Approximate values: calculated results with some random noise added.

The short answer is that the approximate r2SCAN formation energy of a vacancy for V_Ru-mediated Si_Ru diffusion in Ru (ruthenium) is 2.33 eV.
The highest saddle-point energy for solute jumps that approximate r2SCAN assigns to V_Zr-mediated La_Zr diffusion in ZrO2 (zirconia) (P21/c, monoclinic, q = -5) is 3.5 eV.
In the case of a defect pair of a Ti-on-Al substitution and an Y-on-Al substitution in alpha-alumina (R-3c), the (−2/−1) thermodynamic transition level above the valence band edge from approximate r2SCAN is 7.09 eV.
In this work, the (−1/0) thermodynamic transition level below the conduction band edge for a defect pair of a Ga-on-In substitution and the In vacancy in bixbyite indium oxide at the approximate HSE06 level is 0.64 eV.
This section concerns the In0.1875Al0.0625Ga0.75N–Ga0.625Al0.375N heterointerface grown on GaN(0001), whose Ec(second layer) - Ec(first layer) in approximate HSE06 with spin–orbit coupling is 0.8 eV.
Here the Ev(film) - Ev(substrate) for the I41/amd SrCu2O2(100)/C2/c SnNb2O6(100) heterojunction is given by approximate r2SCAN+rVV10 with HSE06 band edges as about 1.3 eV.
Approximate r2SCAN interfacial segregation energy (Si bulk reference) for Be in place of Ge or Si at the interface of Si0.5Ge0.5 on Si(111) (0.65×10¹⁴ per cm²) (remark: the alloy is an ordered stand-in): -0.64 eV.
Approximate r2SCAN+rVV10 with HSE06 band edges | R3m BaTiO3(11-20) on Fm-3m PbS(100) | Ev(film) - Ev(substrate) | -2.36 eV
This section concerns In_Si at the a-Ti0.50Si0.50/Si interface (wide sample 1, layer 1, site 5, nearest neighbors: 3 Ti, 3 Si), whose segregation energy ΔE_seg vs. bulk in approximate r2SCAN (VASP, relaxed) is about -1.14 eV.
The entry for interstitial Na at the Si0.75Ge0.25/Si(001) interface (0.84·10¹⁴ at./cm²) (remark: the alloy is an ordered stand-in) records the approximate r2SCAN E(solute at interface) − E(solute in bulk Si0.75Ge0.25) as 0.03 eV.
The short answer is that the approximate r2SCAN with HSE06 band edges Schottky barrier to the valence band for the Mo3Si/InGaP2(001) interface (remark: this method failed a lab check: a barrier's change between two contacts on one III–V crystal; this method failed a lab check: a barrier's change between two nitrides or other such compounds on Si or Ge) is about 0.9 eV.
For the energy of an interstitial at the interface relative to the main interface site for interstitial O at the Si0.5Ge0.5/Si(111) interface (1.95·10¹⁴ at./cm²) (remark: the alloy is an ordered stand-in), the approximate HSE06 value is 0.0 eV.
For the lowest energy found relative to the nearest-neighbour configuration for defects 5.13 Å apart in charge state +2 of a defect pair of a Hf-on-In substitution and a Hf-on-In substitution in cubic indium oxide, approximate r2SCAN yields about -0.1 eV.
Q: What is the approximate r2SCAN+rVV10 with HSE06 band edges Ec(film) - Ec(substrate) for the Fd-3m C(110)/F-43m BeSe(110) heterojunction? A: 1.66 eV.
The table lists the approximate r2SCAN+rVV10 work of adhesion W_adh for rigid separation for monolayer phosphorene on As(01-12) as about 0.34 J/m^2.
For a defect pair of a N-on-O substitution and the Zn vacancy in ZnO (zinc oxide) (remark: N_O–v_Zn(+3) can rearrange into a lower defect; N_O–v_Zn can rearrange into a lower defect; the host may rearrange around N_O(+3)), approximate HSE06 gives the association energy for (N_O–V_Zn) (q = +3) from N_O (q = +3) + V_Zn (q = 0) (> 0 is attractive) as 5.07 eV.
